# A fitted model's guesses for possibly hypothetical materials (not simulated directly)

ML-r²SCAN gives Au6AgGa (P4/mmm, No. 123) a lowest plasma frequency ωp of 7.05 eV.